trigonal Te(101̄0)/tetragonal SnO₂(100) interface by ML-r²SCAN+rVV10 with HSE06 band edges -> barrier height for holes going from the film to the substrate 3.40 eV